Within ML-HSE06, orthorhombic GaTh<sub>2</sub>GeTe<sub>2</sub> (Immm) is found to have a predicted band gap of 0.0 eV.

Within ML-r2SCAN with HSE06 band edges, the O self-interstitial (O<sub>i</sub>) in monoclinic KZrO<sub>2</sub>F (P2<sub>1</sub>/m) (at the allowed chemical potentials that minimize its formation energy) (remark: further charges may be stable) is found to have a midgap formation energy of 1.5 eV.

β-Al1.5Ga0.5O3/β-Al1.5In0.5O3 on β-Ga2O3(−201) was studied in an ML model of a dielectric-dependent hybrid + SOC (remark: this method failed a lab check), where its valence band step from β-Al<sub>1.5</sub>In<sub>0.5</sub>O<sub>3</sub> to β-Al<sub>1.5</sub>Ga<sub>0.5</sub>O<sub>3</sub> equals -0.3 eV.

monoclinic BaP<sub>2</sub> (P2<sub>1</sub>) was studied in ML-r2SCAN, where its predicted band gap equals 0.8 eV.

orthorhombic Tl<sub>2</sub>BaCeF<sub>8</sub> (Pmmm) was studied in ML-r2SCAN, where its ΔH<sub>f</sub> equals -3.3 eV atom⁻¹.

tetragonal Na<sub>2</sub>MnTiS<sub>4</sub> (I-42m) was studied in ML-HSE06, where its high-frequency dielectric constant equals 4.6.

Within ML-r2SCAN, the orthorhombic Mg<sub>2</sub>PbAs<sub>2</sub> (001) surface (Pnma) (from the bulk band edges) is found to have an ionization potential of 4.3 eV.

Within ML-r2SCAN+U, cubic FeCrS<sub>3</sub> (Im-3) is found to have a ΔH<sub>f</sub> of -0.7 eV atom⁻¹.

Within ML-r2SCAN, monoclinic AlNiB (P2<sub>1</sub>/m) is found to have a predicted band gap of 0.0 eV.

melt-quenched amorphous As<sub>52</sub>S<sub>48</sub> (at.%) was studied in ML-HSE06 (remark: a learned potential made the glass), where its predicted bandgap without tail states equals 2.4 eV.

Within ML-r2SCAN+rVV10, amorphous Si53Al26Hf21 oxynitride with 8% N (remark: a learned potential made the glass) is found to have an E<sub>form</sub> of -3.0 eV atom⁻¹.

The (Sn_Zr + Zr_Sn) defect complex in tetragonal Zr<sub>2</sub>Sn (P4/nmm) (charge: 0) was studied in ML-r2SCAN, where its antisite pair formation energy (nearby sites) equals 2.6 eV.

trigonal Na<sub>2</sub>CdTeS (P3m1) was studied in ML-r2SCAN+rVV10, where its m<sub>h</sub>* equals 0.8 m_0.

Within ML-r2SCAN, orthorhombic NaCuNpSeS<sub>2</sub> (Cmcm) is found to have a predicted band gap of 0.8 eV.

cubic Mg<sub>6</sub>In<sub>2</sub>N (Fm-3m) was studied in ML-r2SCAN, where its plasma frequency equals 5.4 eV.

Within ML-r2SCAN, a dilute Ag solute in Pt (Fm-3m) is found to have a ΔH<sub>sol</sub> (elemental solute reference) of 0.1 eV.

An Au-on-Cs antisite (Au<sub>Cs</sub>) in hexagonal cesium auride oxide (P6<sub>3</sub>/mmc) was studied in ML-HSE06 (remark: further charges may be stable), where its acceptor ionization energy (0/-) equals 1.8 eV.

the rhombohedral Pt<sub>3</sub>Cu<sub>2</sub> (10-11) surface (R-3m) was studied in ML-RPBE, where its DFT-RPBE adsorption energy E<sub>ads</sub> of H equals -0.4 eV.

A dilute Ag dopant in hexagonal carbon (P6<sub>3</sub>/mmc) was studied in ML-r2SCAN+rVV10, where its ΔH<sub>sol</sub> (elemental solute reference) equals 7.6 eV.

the trigonal strontium metaantimonate (10-10) surface (P-31m) (from the bulk band edges) was studied in ML-HSE06, where its ionization potential equals 8.2 eV.

Within ML-r2SCAN, hexagonal Ti<sub>5</sub>P<sub>3</sub>S (P6<sub>3</sub>/mcm) is found to have a ΔH<sub>f</sub> of -1.3 eV atom⁻¹.

Within ML-r2SCAN, orthorhombic EuNi (Cmcm) is found to have a ΔH<sub>f</sub> of -0.1 eV atom⁻¹.

orthorhombic GaCoF<sub>5</sub> (P2<sub>1</sub>2<sub>1</sub>2<sub>1</sub>) was studied in ML-r2SCAN+U, where its m<sub>h</sub>* equals 40 m_0.

Within ML-r2SCAN with HSE06's shift, melt-quenched amorphous Ga<sub>37</sub>W<sub>21</sub>As<sub>17</sub>Se<sub>25</sub> (at.%) (remark: a learned potential made the glass; this method failed a lab check) is found to have a predicted Tauc band gap of 1.5 eV.